Estimated by a model fitted to DFT

| Compound | Symmetry | System | Theory | Remark | Result |
|---|---|---|---|---|---|
| m-HfO2 | - | F substituting for O next to an extra, interstitial C atom | ML-estimated HSE06 | shallow levels aren't counted | +2/+1 charge-state transition energy above the VBM 2.8 eV |
| SiC | F-43m | vacancy-mediated lutetium diffusion, 3C, on Si's site, paired with a vacancy of Si, charge +3 | ML-estimated r2SCAN | - | diffusion barrier 5.84 eV |
| wurtzite GaN | - | Cd_Ga-Cr_i pair | ML-predicted HSE06 | - | complex binding energy, Cd_Ga(-1) + Cr_i(+3) → Cd_Ga–Cr_i(+2) 1.98 eV |
| cubic BN | - | interstitial Cr atom, q = +2 | surrogate r2SCAN | - | kinetic barrier to long-range diffusion 2.44 eV |